A fitted model's guesses for possibly hypothetical materials (not first-principles results).

Q: What does ML-r2SCAN give for Tl2Pd5Y (space group I4/mmm)?
A: The interband ε2 (1.5 eV) is 24.9.

Task: estimate the ML-r2SCAN result for HfRu8Sn2 (space group Immm).
Answer: interband ε2 (1.5 eV) 48.5

Q: What does ML-r2SCAN give for Ga5In4Sc4YCa4 (space group P4/mmm)?
A: The interband ε2 (1.5 eV) is 28.4.

Task: estimate the ML-r2SCAN result for Sn3Ag2Y3Ra2S5 (space group I4/mmm).
Answer: interband ε2 (1.5 eV) 6.9

Task: estimate the ML-r2SCAN result for Pd7Hg3ZnCaO14 (space group C2/m).
Answer: interband ε2 (1.5 eV) 5.53

Q: What does ML-r2SCAN give for Pt2Ag8VZr6 (space group P-42m)?
A: The interband ε2 (1.5 eV) is 24.7.

Task: estimate the ML-r2SCAN result for Ga5Pt2Ba (space group Immm).
Answer: interband ε2 (1.5 eV) 32.1

Task: estimate the ML-r2SCAN result for AuHo3 (space group P6_3cm).
Answer: interband ε2 (1.5 eV) 23.2

Q: What does ML-r2SCAN give for Ge6ZnGa (space group P4/mmm)?
A: The interband ε2 (1.5 eV) is 25.4.

Task: estimate the ML-r2SCAN result for Ba2Mg3Al (space group R-3m).
Answer: interband ε2 (1.5 eV) 18.6

Q: What does ML-r2SCAN give for ScRhB2 (space group Immm)?
A: The interband ε2 (1.5 eV) is 22.1.

Task: estimate the ML-r2SCAN result for VNiRhAl (space group I-4m2).
Answer: interband ε2 (1.5 eV) 27.2

Task: estimate the ML-r2SCAN result for Hf2ThZn2Ir6 (space group Pm-3m).
Answer: interband ε2 (1.5 eV) 29.1

Q: What does ML-r2SCAN give for Co4Sr3Ge4 (space group I-43m)?
A: The interband ε2 (1.5 eV) is 19.6.

Task: estimate the ML-r2SCAN result for AgScCa4 (space group P4/mmm).
Answer: interband ε2 (1.5 eV) 14.3

Q: What does ML-r2SCAN give for SnTi2TaScN2 (space group R3m)?
A: The interband ε2 (1.5 eV) is 27.5.

Q: What does ML-r2SCAN give for Ni3As (space group P4/mbm)?
A: The interband ε2 (1.5 eV) is 29.3.

Q: What does ML-r2SCAN give for Ag8CuZn7Y5Se (space group C2)?
A: The interband ε2 (1.5 eV) is 18.9.

Task: estimate the ML-r2SCAN+rVV10 result for Bi3HgBa8Te16 (space group Amm2).
Answer: interband ε2 (1.5 eV) 4.90

Task: estimate the ML-r2SCAN result for Sc2NbNi4Ge2Si2 (space group Immm).
Answer: interband ε2 (1.5 eV) 23.4

Task: estimate the ML-r2SCAN result for ZnCu8Y3 (space group R3m).
Answer: interband ε2 (1.5 eV) 20.1

Task: estimate the ML-r2SCAN result for ZrAl2Pt (space group P4/mmm).
Answer: interband ε2 (1.5 eV) 21.4

Task: estimate the ML-r2SCAN result for In9YCa2 (space group R-3m).
Answer: interband ε2 (1.5 eV) 35.2

Task: estimate the ML-r2SCAN result for Al4Au2YGe (space group P4/nmm).
Answer: interband ε2 (1.5 eV) 18.0

Task: estimate the ML-r2SCAN result for Ru4CoSc5 (space group P4/mmm).
Answer: interband ε2 (1.5 eV) 9.2

Task: estimate the ML-r2SCAN result for Sn2Ni2ScCa (space group P6_3/mmc).
Answer: interband ε2 (1.5 eV) 15.3

Task: estimate the ML-r2SCAN result for Nb2V6Ni3Mo6Pt3 (space group C2/m).
Answer: interband ε2 (1.5 eV) 46.9

Q: What does ML-r2SCAN give for MoHgNbTa (space group P-1)?
A: The interband ε2 (1.5 eV) is 32.8.

Task: estimate the ML-r2SCAN result for Cr7Po8 (space group C2/m).
Answer: interband ε2 (1.5 eV) 12.2

Task: estimate the ML-r2SCAN result for Cu2Ba3Ge4 (space group C2/m).
Answer: interband ε2 (1.5 eV) 12.8

Task: estimate the ML-r2SCAN result for Sn3Pa (space group I4/mmm).
Answer: interband ε2 (1.5 eV) 35.2

Q: What does ML-r2SCAN give for ScLaCuZn (space group I-4m2)?
A: The interband ε2 (1.5 eV) is 18.9.